Machine-learning estimates for possibly hypothetical materials (not first-principles results)

Task: estimate the ML-HSE06 hybrid DFT result for In on P's site in InP (F-43m) (remark: further charges may be stable).
Answer: transition level above valence band (0/-1) 1.02 eV

Q: What does ML-DD-RSH-CAM give for a nitrogen antisite on the sulfur site (N_S) in Ca15Ti2C2S2N14 (#8) (remark: further charges may be stable)?
A: The transition level above valence band (0/-1) is 1.31 eV.

Q: What does ML-r²SCAN with HSE06 band edges give for magnesium substituting for aluminum (Mg_Al) in Ca4Al2Si2O11 (#5) (remark: further charges may be stable)?
A: The transition level above valence band (0/-1) is 1.36 eV.

Q: What does ML-r²SCAN+rVV10 with HSE06 band edges give for chromium substituting for titanium (Cr_Ti) in Pb2Ti3O8 (#12) (remark: further charges may be stable)?
A: The transition level above valence band (0/-1) is 0.76 eV.